Estimates, from a fitted model

Columns: ML-estimated room-temperature thermal conductivity [W/(m K)]; ML-estimated characteristic Debye temperature [kelvins]; ML-estimated H_V [GPa]
PtTiP 5.3 329 6.8
MnZr6Sb2 8 304 6.8
Bi2Sn4Na6Se13 0.50 177 1.2
Cd2C0.34Si0.66 5.4 245 2.9
Hg0.4Cd0.6Te 1.0 147 0.55
monoclinic V2W2O9 [Cc] 4.0 425 9
Lu2Se3 3.1 216 2.9
Ni3Cd3Sb4 35 240 4.0
VAlO4 4.4 645 11
Zn3Zr2S7 1.6 297 2.9
CoSbTi0.2Zr0.8 12 394 7.9
Ga2BaSiSe6 0.65 220 4.2
rhombohedral Ag0.01Sb0.16Bi1.84Se3 [R-3m] 0.79 175 1.0
CoCuSO [P4/nmm] 13 331 3.8
YbMg2Bi1.8O0.2 2.3 203 2.5
Te23B6 3.4 164 1.3